Task: estimate the ML-DFT (r2SCAN) result for Hf₂Au₃Mg [P4mm].
Answer: bulk resistivity at room temperature 25.3 μΩ-cm

Q: What does ML-DFT (r2SCAN) give for TiGa₃ [Pm-3m]?
A: The bulk resistivity at room temperature is 17.2 μΩ-cm.

Q: What does ML-DFT (r2SCAN) give for ScAg₂ [Fd-3m]?
A: The bulk resistivity at room temperature is 23.1 μΩ-cm.

Q: What does ML-DFT (r2SCAN) give for SmNiSb₂ [P4/nmm]?
A: The bulk resistivity at room temperature is 47 μΩ-cm.

Q: What does ML-PBEsol+SOC give for BiAs₆Pd₁₁ [P6₃/mmc]?
A: The bulk resistivity at room temperature is 69 μΩ-cm.

Task: estimate the ML-DFT (PBEsol) result for LiGa [Fd-3m].
Answer: bulk resistivity at room temperature 33.4 μΩ-cm

Q: What does ML-DFT (r2SCAN) give for Pd₃Sn [I4/mmm]?
A: The bulk resistivity at room temperature is 8.2 μΩ-cm.

Task: estimate the ML-PBEsol+SOC result for LaScS₂ [R3m].
Answer: bulk resistivity at room temperature 42.3 μΩ-cm

Q: What does ML-PBEsol+SOC give for Sr₃PbC [P-6]?
A: The bulk resistivity at room temperature is 78 μΩ-cm.

Q: What does ML-DFT (r2SCAN) give for BaNi2Sb4 [Immm]?
A: The bulk resistivity at room temperature is 30.2 μΩ-cm.

Q: What does ML-DFT (r2SCAN) give for Yb₂₀Ge₃P₉ [Pa-3]?
A: The bulk resistivity at room temperature is 83 μΩ-cm.

Q: What does ML-DFT (r2SCAN) give for Os₇B₃ [P6₃mc]?
A: The bulk resistivity at room temperature is 126 μΩ-cm.

Task: estimate the ML-DFT (r2SCAN) result for YFe₇NiIr [Im-3m].
Answer: bulk resistivity at room temperature 22.0 μΩ-cm

Q: What does ML-PBEsol+SOC give for Ba₂₀Pd₃W₂N₈ [C2/m]?
A: The bulk resistivity at room temperature is 117 μΩ-cm.

Q: What does ML-PBEsol+SOC give for LiAl₈AgSe₇S₇ [P4mm]?
A: The bulk resistivity at room temperature is 60 μΩ-cm.

Task: estimate the ML-PBEsol+SOC result for La₃Pb [Pm-3m].
Answer: bulk resistivity at room temperature 93 μΩ-cm

Task: estimate the ML-DFT (r2SCAN) result for ScAg₃ [P6₃/mmc].
Answer: bulk resistivity at room temperature 16.7 μΩ-cm

Task: estimate the ML-DFT (r2SCAN) result for Co₂PdSe₄ [C2/m].
Answer: bulk resistivity at room temperature 61 μΩ-cm

Q: What does ML-DFT (r2SCAN) give for Hf₉Zr₇Ti₁₄ [C2/c]?
A: The bulk resistivity at room temperature is 148 μΩ-cm.

Task: estimate the ML-DFT (PBEsol) result for Sc₅MgB₄H₄ [P2/m].
Answer: bulk resistivity at room temperature 30.3 μΩ-cm

Task: estimate the ML-DFT (r2SCAN) result for Ca8P5Se [I-4].
Answer: bulk resistivity at room temperature 91 μΩ-cm

Q: What does ML-DFT (r2SCAN) give for ZrSi₃ [Cmcm]?
A: The bulk resistivity at room temperature is 18.9 μΩ-cm.

Q: What does ML-DFT (PBEsol) give for Si₅Cu₄C₃ [R-3m]?
A: The bulk resistivity at room temperature is 17.0 μΩ-cm.

Q: What does ML-DFT (r2SCAN) give for SnPd₃Sb₈ [P2/m]?
A: The bulk resistivity at room temperature is 26.4 μΩ-cm.